Estimated by a model fitted to DFT

## 4H-SiC in P63mc, complex of B replacing a C atom and substitutional Mg on the Si sublattice
ML-HSE06 results
remark: shallow levels aren't counted
transition level above valence band (-2/-3): 2.98 eV